Surrogate-model predictions

{"formula": "ZrO2(101) (P42/nmc)/RbHoSe2(0001) (R-3m) interface", "xc": "ML-r²SCAN+rVV10", "interfacial work of separation [J m-2]": 0.22}
{"formula": "P63/mmc Ru(10-10) on P6/mmm ZrB2(10-11)", "xc": "ML-r²SCAN+rVV10", "interfacial work of separation [J m-2]": 4.74}
{"formula": "C2/m NbSb2(20-1) on Fd-3m ZrW2(100)", "xc": "ML-r²SCAN+rVV10", "interfacial work of separation [J m-2]": 3.19}
{"formula": "LaPb3(100) (Pm-3m)/PbF2(111) (Fm-3m) interface", "xc": "ML-r²SCAN+rVV10", "remark": "this method failed a lab check: work of separation", "interfacial work of separation [J m-2]": 0.93}
{"formula": "FeRh(110) (Pm-3m)/CuGaTe2(110) (I-42d) interface", "xc": "ML-r²SCAN+rVV10", "remark": "this method failed a lab check: work of separation", "interfacial work of separation [J m-2]": 1.75}
{"formula": "CoAl(110)/HfC(001)", "xc": "ML-r²SCAN+rVV10", "remark": "this method has passed no lab check, and failed one on pairs that react", "interfacial work of separation [J m-2]": 2.67}
{"formula": "VB2(10-12) (P6/mmm)/PbS(100) (Fm-3m) interface", "xc": "ML-r²SCAN+rVV10", "remark": "this method failed a lab check: work of separation", "interfacial work of separation [J m-2]": 2.43}
{"formula": "Rh(111)/LaOBr(001)", "xc": "ML-r²SCAN+rVV10", "remark": "this method failed a lab check: a work of adhesion's change between two substrates", "interfacial work of separation [J m-2]": 0.55}
{"formula": "Zr(0001) on NbC(110) (rock salt structure)", "xc": "ML-r²SCAN+rVV10", "remark": "this method has passed no lab check, and failed one on pairs that react", "interfacial work of separation [J m-2]": 5.03}
{"formula": "Ni2Ge(001) (Pnma)/NbN(10-10) (P-6m2) interface", "xc": "ML-r²SCAN+rVV10", "interfacial work of separation [J m-2]": 2.51}
{"formula": "TaB2(10-11) (P6/mmm)/Ti5Al2C3(0001) (R-3m) interface", "xc": "ML-r²SCAN+rVV10", "interfacial work of separation [J m-2]": 4.52}
{"formula": "Cu2CdSiTe4(103) (I-42m)/InGaSb2(100) (P-4m2) [zincblende (110)] interface", "xc": "ML-r²SCAN+rVV10", "interfacial work of separation [J m-2]": 0.61}
{"formula": "Rh(111) (Fm-3m)/LiTl(100) (Pm-3m) interface", "xc": "ML-r²SCAN+rVV10", "interfacial work of separation [J m-2]": 2.8}
{"formula": "Au(001) on B-ended AlB2(0001) (aluminium diboride structure)", "xc": "ML-r²SCAN+rVV10", "remark": "this method has passed no lab check, and failed one on pairs that react", "interfacial work of separation [J m-2]": 2.12}
{"formula": "Fe(110) (Im-3m)/Ag5SbS4(110) (Cmc21) interface", "xc": "ML-r²SCAN+rVV10", "remark": "this method failed a lab check: work of separation", "interfacial work of separation [J m-2]": 2.36}
{"formula": "AuZn(100) (Pm-3m)/Ni3N(11-21) (P6322) interface", "xc": "ML-r²SCAN+rVV10", "interfacial work of separation [J m-2]": 3.28}
{"formula": "P6/mmm CoSn(20-21) on Pmmn Cu3Al(001)", "xc": "ML-r²SCAN+rVV10", "interfacial work of separation [J m-2]": 2.45}
{"formula": "NbAs(001) (I41md)/IrGe(001) (Pnma) interface", "xc": "ML-r²SCAN+rVV10", "interfacial work of separation [J m-2]": 4.09}
{"formula": "Ta(110) (Im-3m)/Ti5Se4(100) (I4/m) interface", "xc": "ML-r²SCAN+rVV10", "interfacial work of separation [J m-2]": 1.94}
{"formula": "Ti2AlC(0001) (P63/mmc)/BaAg2(011) (Imma) interface", "xc": "ML-r²SCAN+rVV10", "interfacial work of separation [J m-2]": 2.08}
{"formula": "Ni(001) on TaN-ended TaN(0001) (ε-TaN structure)", "xc": "ML-r²SCAN+rVV10", "remark": "this method has passed no lab check, and failed one on pairs that react", "interfacial work of separation [J m-2]": 3.06}
{"formula": "V2GaC(10-10) (P63/mmc)/TaIrTe4(001) (Pmn21) interface", "xc": "ML-r²SCAN+rVV10", "interfacial work of separation [J m-2]": 0.75}
{"formula": "Y3Ge5(001) (Fdd2)/TaS2(0001) (P63/mmc) interface", "xc": "ML-r²SCAN+rVV10", "interfacial work of separation [J m-2]": 0.85}
{"formula": "CoSn(10-10) (P6/mmm)/Pt2Ge3(001) (Pnma) interface", "xc": "ML-r²SCAN+rVV10", "interfacial work of separation [J m-2]": 2.36}